Chapter 3 focuses on Ga<sub>1.02</sub>Sb<sub>0.98</sub>Te<sub>0.006</sub>, with an ML-estimated bandgap of 0.66 eV.
-- ML-estimated band gap energy of K<sub>3</sub>Ta<sub>2</sub>AgTe<sub>12</sub> is 0.24 eV
In contrast, Al<sub>2</sub>Te has an ML-estimated band-gap energy of 1.2 eV.
Does anyone have the ML-estimated bandgap of EuZr0.96Ti0.04S3 handy?
It's 1.15 electronvolts.